Learned estimates of DFT results (not calculations)

## Na2Si3O7 (space group P-421m)
ML-HSE results
predicted VBM–CBM gap: 6.43 eV

## Cu₂MoTe₄ (space group I4̄2m, no. 121)
ML-HSE results
predicted VBM–CBM gap: 0.84 eV

## La₂TeO₆ (space group P1, no. 1)
ML-HSE results
predicted VBM–CBM gap: 4.81 eV

## Cu₃Mg(OH)₆Br₂ (space group P3̄m1, no. 164)
ML-HSE results
predicted VBM–CBM gap: 3.34 eV

## Tl2C3Te3 (space group P-3m1)
ML-HSE results
predicted VBM–CBM gap: 0.00 eV

## YLuAl₄ZnO₁₀ (space group P1̄, no. 2)
ML-GW (G0W0 from r2SCAN) results
predicted VBM–CBM gap: 6.72 eV

## LiSrBiMoO₆ (space group P2₁, no. 4)
ML-evGW0 results
predicted VBM–CBM gap: 4.20 eV

## SrLa₃Y₃HfO₁₂ (space group P1, no. 1)
ML-HSE results
predicted VBM–CBM gap: 6.05 eV